CrPt3 on 4H-SiC(000-1)
functional: ML-r²SCAN with HSE06 band edges
remark: this method failed a lab check
E_c − E_F at the interface: 1.08 eV

bismuth antimonide (Bi2Sb) (space group C2/m), (1 0 0) facet
functional: ML-r²SCAN+rVV10
work function φ: 4.14 eV